# Approximate values from a learned model for known or invented materials (not calculations)

crystal  symmetry  system  theory  result
Na3TlRe4Te10  R3  temperature: 300  ML-r²SCAN+rVV10  mean lattice thermal conductivity with one isotope of each element at 300 K by the Boltzmann equation in r2SCAN 0.308 W/(m K)
HfZrRh2Sb2  R3m  at 300 K  ML-r²SCAN  isotopically pure lattice thermal conductivity 14.7 W/(m K)
CdAl10O16  R3m  -  ML-r²SCAN  mean lattice thermal conductivity with one isotope of each element at 300 K by the Boltzmann equation in r2SCAN 10.7 W/(m K)
YAl2CON  R-3m  at 300 K  ML-r²SCAN  isotopically pure lattice thermal conductivity 25.2 W/(m K)